{"formula": "trigonal I6LiRbRu", "sg": "P312, No. 149", "xc": "ML-r²SCAN+rVV10", "splitting between the top valence band and the next same-spin band [eV]": 0.175}